(101) Ti₃Be₂C₄ surface [C2/c]; ML-r²SCAN; surface energy γ 1.7 J/m²